Surrogate-model predictions

A vacancy–K defect pair (V_{O}–K_{Hf}) in polar orthorhombic HfO₂ (Pca2₁) was studied in surrogate HSE, where its pair binding energy for K_{Hf}⁻³ + V_{O}⁻² -> (K_{Hf}–V_{O})⁻⁵ (isolated defects minus complex) equals 0.01 eV. Within ML-HSE, a F–S defect pair (Fᵢ–S_{Si}) in 4H-SiC (remark: shallow levels aren't counted) is found to have a (+1/0) thermodynamic transition level above the valence band edge of 2.35 eV.